Machine-learning estimates, not calculations

formula; symmetry; case; method; remark; result
HfSiO4; I41/amd; Hf monovacancy next to the Cl-on-O substitution; ML-HSE06; shallow levels aren't counted; transition level above valence band (+2/+1) 0.73 eV
monoclinic HfO2; -; nearest-neighbor pair of a Co atom at an interstitial site and substitutional Si on the Hf sublattice; ML-estimated HSE06; shallow levels aren't counted; location of ε(0/-1) above the valence band edge 4.57 eV